Machine-learning estimates, not calculations

Within estimated HSE06, a nearest-neighbor pair of Ni replacing a Ga atom and Br in place of one As atom in ZB GaAs is found to have a binding energy for all-neutral constituents of 1.53 eV.
Within estimated HSE06, mobile interstitial Si in charge state 0 in rutile SnO2 is found to have a diffusion barrier of 0.95 eV.